| formula | space group | case | theory | remark | result |
|---|---|---|---|---|---|
| B1 Nb1 O4 | Cc | - | ML-r2SCAN | - | electron effective mass 2.8 m_0 |
| Bi2 K3 Te6 Tl1 | C2/m | - | ML-r²SCAN+rVV10 | - | ΔE_f -0.67 eV/atom |
| amorphous Fe39N21Si12Ca28 | - | - | ML-r2SCAN | a learned potential made the glass | ρ 4.00 g/cm³ |
| SrY3Sn9Pd5 | P-31m | - | ML-r2SCAN | - | room-temperature resistivity 51 μΩ-cm |
| K3 S6 Sc2 Y1(100) | C2/m | - | ML-r2SCAN | - | specific surface energy 0.44 J/m2 |
| Al10 Ba7 | R-3m | - | ML-r2SCAN | - | ΔE_f -0.28 eV/atom |
| aluminum selenide (Al2Se3) | Cc | Cr_Al | an ML model of the study of a defect (r²SCAN, against HSE06's band edges, with one trapped carrier's self-interaction removed) | further charges may be stable | E_f(defect) at E_F = (E_V + E_C)/2 for the most favorable chemical potentials 0.91 eV |
| Cd2 In2 Se5 | C2 | - | ML-r²SCAN+rVV10 | - | bulk modulus B 34.7 GPa |
| Ga1 P2 Te4 Ti6 | Pm | - | ML-r2SCAN | - | bare plasma frequency ω_pl 1.95 eV |
| HfSi2 on c-BN(110) | - | - | ML-r2SCAN | - | energy per unit interface area 2.75 J/m2 |
| amorphous Y45Sb32Al13Sc10 oxide | - | - | ML-r2SCAN | a learned potential made the glass | formation energy -2.98 eV/atom |
| Cu4AuZn | P6/mmm | - | ML-r2SCAN | - | estimated E_g 0.00 eV |
| tetragonal LaOCl(001)/tetragonal MgSiAs2(001) junction | - | - | ML-r²SCAN+rVV10 with HSE06 band edges | - | valence band discontinuity ΔE_v (positive if higher in the film) -2.84 eV |
| amorphous La2O3/SiO2/Ta2O5-doped Sc2O3 (7.7 mol% La2O3, 7.7 mol% SiO2 and 1.9 mol% Ta2O5) | - | - | ML-r2SCAN | a learned potential made the glass | formation energy -3.46 eV/atom |
| Ba2 Hf1 Ni2 O16 | I-42m | - | ML-r²SCAN+U+rVV10 | - | bulk modulus B 56 GPa |
| Nb1 O10 Sc1 Si2 Sr2 | P-1 | - | ML-PBE0 | - | ΔE_f -3.19 eV/atom |
| amorphous SiO2-MgO-ZnO (28 mol% MgO and 10 mol% ZnO, balance SiO2) | - | - | ML-r2SCAN | a learned potential made the glass | static dielectric constant 6.20 |
| Ga1 Pd2 | Fd-3m | - | ML-r2SCAN | - | room-temperature resistivity 15.9 μΩ-cm |
| Tl4Ca8TiTa10NbO39 | P1 | - | ML-r²SCAN+U | - | estimated E_g 0.81 eV |
| interface between In3Re and a-SiO2 | - | - | ML-r2SCAN | a learned potential made the glass | work per unit area to separate the interface without relaxation 0.09 J/m2 |
| Co1 O5 Po1 Sr1 | C2/c | - | ML-r²SCAN+U | - | hole effective mass 5.7 m_0 |
| Y4ZrO8 | C2/m | (20-1) surface | ML-r2SCAN | - | ionization potential (IP) 6.70 eV |
| amorphous Se43Ge35As15Sb7 | - | - | ML-HSE06 | a learned potential made the glass | estimated band gap excluding tail states 1.73 eV |
| Al1 In1 S4 Zn1 | I-4 | - | ML-r²SCAN+rVV10 | - | κ_L (avg., isotopically pure, 300 K, r2SCAN-BTE) 9.9 W/(m·K) |